Estimates, from a fitted model

# ML-estimated Debye temperature Θ_D [kelvin]; ML-estimated enthalpy of formation [eV/atom]; ML-estimated volume per atom [Å³ per atom]; ML-estimated melting point [K]; ML-estimated coefficient of thermal conductivity [W m⁻¹ K⁻¹]
Be3Al2Ti6O18 | 720 -3.24 10.65 1868 4.36
Pb0.5Sn0.5Se0.6Te0.4 | 180 -0.41 29.8 1075 0.69
V2Ni2MnO8Cl2 | 400 -1.88 13.53 1273 2.81
LaCo3 | 220 -0.10 16.00 1312 9.2
LuB1.4P0.6Ru | 390 -0.87 13.19 2073 9.6
TePdPb | 180 -0.41 24.4 1053 3.41
HfC2 | 510 -0.48 11.00 2984 28.1
tetragonal Mn2.66Rh5B0.82Si1.18 (P4/mbm) | 360 -0.58 12.93 1723 14.8